compound & space group & case & functional & thermal-conductivity-weighted median phonon lifetime [ps] \\
\hline
monoclinic dibarium trisilicate & No. 14 & at 300 K & ML-r2SCAN & 5 \\